crystal & method & remark & mean coordination \\
\hline
amorphous Y₄₂Ge₄₀As₁₃Se₅ (at.%) & ML-r2SCAN+rVV10 & a learned potential made the glass & 8 \\